Machine-learning estimates, not calculations

Mo(111) grown on V<sub>3</sub>S(110) by ML-estimated r2SCAN+rVV10 => work of separation 4.02 J/m²
R-3m RbLuSe2(0001) on Ibam Ba2ZnSb2(011) by ML-estimated r2SCAN+rVV10 => work of separation 0.22 J/m²
HfRu(100) grown on ThN(111) by ML-estimated r2SCAN+rVV10 => work of separation 5.04 J/m²
I222 Ag2BaSnSe4(010) on R-3m GaGeTe(0001) by ML-estimated r2SCAN+rVV10 => work of separation 0.25 J/m²
Fd-3m LiZn(110) on Fm-3m TbAs(100) by ML-estimated r2SCAN+rVV10 => work of separation 1.44 J/m²
NbGa<sub>3</sub>(101) grown on ZrC(100) by ML-estimated r2SCAN+rVV10 => work of separation 2.23 J/m²
V<sub>2</sub>C(110) grown on Hf(10-10) by ML-estimated r2SCAN+rVV10 => work of separation 4.67 J/m²
ZrSi(111) grown on Ru<sub>5</sub>Si<sub>3</sub>(100) by ML-estimated r2SCAN+rVV10 => work of separation 4.27 J/m²
P4/mmm TiAl(001) on P63/mmc BaAgSb(0001) by ML-estimated r2SCAN+rVV10 (remark: this method failed a lab check: work of separation) => work of separation 0.75 J/m²
film of rhombohedral AlF3(10-14) on cubic Tl2PtCl6(110) by ML-estimated r2SCAN+rVV10 => work of separation 0.56 J/m²
K(111) grown on body-centered cubic W(100) by ML-estimated r2SCAN+rVV10 => work of separation 0.98 J/m²
I-42d ZnSiAs2(100) on Fm-3m KF(100) by ML-estimated r2SCAN+rVV10 => work of separation 0.17 J/m²
Hf<sub>2</sub>Si(211) grown on Pd(110) by ML-estimated r2SCAN+rVV10 => work of separation 4.68 J/m²
ZrTe<sub>3</sub>(001) grown on cubic La<sub>2</sub>O<sub>3</sub>(110) by ML-estimated r2SCAN+rVV10 (remark: this method failed a lab check: work of separation) => work of separation 0.63 J/m²
MnAs(10-10) grown on IrGe(001) by ML-estimated r2SCAN+rVV10 => work of separation 2.62 J/m²
CuInSe<sub>2</sub>(110) grown on KDyS<sub>2</sub>(10-14) by ML-estimated r2SCAN+rVV10 => work of separation 0.53 J/m²